Compound & Symmetry & System & Theory & Work function [eV] \\
\hline
monoclinic Cs1 Pt2 Sb2 & No. 12 & (101) face & ML-r2SCAN+rVV10 & 3.54 \\
orthorhombic Ag1 Al1 B4 & No. 65 & (131) face & ML-r²SCAN & 4.66 \\
tetragonal Ni4 Ru1 Ti5 & No. 123 & (001) face & ML-r²SCAN & 4.36 \\
orthorhombic P1 S2 Y3 & No. 70 & (102) face & ML-r²SCAN & 2.41 \\
monoclinic Cu1 N3 Sc1 Zn1 Zr4 & No. 12 & (001) face & ML-r²SCAN & 3.87 \\
La6Mg23Se & Fm-3m & (110) surface & ML-r²SCAN & 3.43 \\
Nd3B2N4 & Immm & (101) surface & ML-GGA-PBEsol & 2.53 \\
cubic Co8 N1 & No. 225 & (111) face & ML-r²SCAN & 5.18 \\
orthorhombic Ir1 Sn1 & No. 65 & (112) face & ML-r²SCAN & 4.66 \\
SrTa2H7 & I41md & (310) surface & ML-r²SCAN & 3.30 \\
hexagonal Ge4 Rh2 Sr1 & No. 194 & (10-12) face & ML-r²SCAN & 3.90 \\
hexagonal Ge4 Nb5 & No. 193 & (10-10) face & ML-r²SCAN & 4.67 \\